Properties predicted by machine learning for real and hypothetical materials (not first-principles results):

At the ML-DFT (r2SCAN) level, LuBiO2Se (space group P21/m, no. 11) (at 300 K) shows a lattice thermal conductivity without isotope scattering of 3.5 W/(m K).

According to ML-hybrid DFT (HSE06), Rb3AcSb2O6 (space group P-3m1, no. 164) has a clamped-ion dielectric permittivity ε(∞) of 3.18.

According to ML-RPBE, the (100) surface of ScTe (space group Fm-3m) has a ΔE_N (RPBE) of -0.05 eV.

At the ML-DFT (r2SCAN) level, CrNiGeAs3 (space group P-1, no. 2) shows an unscreened plasma frequency of 2.49 eV.

According to ML-r2SCAN+rVV10 with HSE06 band edges, praseodymium oxybromide (001) on NdSF (001), coincidence cell 2 (remark: 4f levels left out) has a barrier height for holes going from PrOBr to NdSF of -0.96 eV.

At the ML-r2SCAN+rVV10 level, PdPaBr6 (space group C2/m, no. 12) (remark: without LO-TO splitting) shows an ω_max(Γ) of 234 cm-1.

According to ML-HSE06 + SOC, the InxAl1−xAs (x = 0.1875)/indium arsenide interface on In0.25Al0.75P(001) (remark: this method failed a lab check) has a barrier height for electrons going from In0.1875Al0.8125As to InAs of -0.67 eV.

According to ML-r2SCAN+rVV10, amorphous Al37Zr34Hf29 oxide (remark: a learned potential made the glass) has a Young's modulus of elasticity of 147 GPa.

According to an ML model of a learned potential, amorphous Ta41Ge37Sc16La6 oxynitride with 11% N has a mass per unit volume of 5.62 g/cm³.

At the ML-DFT (r2SCAN) level, Nb6Mo5Pt (space group Immm, no. 71) shows an estimated band gap of 0.00 eV.

At the ML-RPBE level, the (100) face of CrRh3 (space group Pm-3m, no. 221) shows a ΔE_H (RPBE) of -0.48 eV.

According to ML-hybrid DFT (HSE06), Na2ThTl10Si2Te4Se8 (space group C2/m, no. 12) has an estimated band gap of 1.36 eV.